Neural-network predictions

[ML-HSE06+D3] NaBa₃US₆ in P4̄, No. 81: predicted band gap = 2.6 eV
[ML-HSE06 + SOC] AlₓGa₁₋ₓSb (x = 0.25)–InAs₁₋ₓPₓ (x = 0.5625) heterointerface (substrate: GaSb(110)) (remark: this method failed a lab check): CBO (InAs₀.₄₃₇₅P₀.₅₆₂₅ − Al₀.₂₅Ga₀.₇₅Sb) = -1.0 eV
[ML-DFT (r2SCAN)] Na₂SrZrF₈ in P1̄, No. 2: average LTC at room temperature excluding isotope scattering, from r2SCAN Boltzmann transport calculations = 1.3 W/(m·K)
[ML-r2SCAN with hybrid band edges] a-Si₀.₆Sc₀.₄O₁.₈ in contact with 1L-WS₂ (remark: a learned potential made the glass; this method failed a lab check): conduction band discontinuity (barrier for electrons) = 2.3 eV
[ML-DFT (r2SCAN)] Nb₂Pd₃Se₈ in Pbam, No. 55: high-frequency dielectric constant ε_∞ (r2SCAN) = 14
[ML-r2SCAN+rVV10] Rb₃Mg₂I₂Cl₅ in I4/mmm, No. 139: hole mass = 2.6 m₀
[ML-DFT (r2SCAN)] La3Tl2BO9 in Ibca: high-frequency dielectric constant ε_∞ = 4.7
[ML-r2SCAN+D3] amorphous Sb37S63 (remark: a learned potential made the glass): predicted band gap (tail states excluded) = 1.7 eV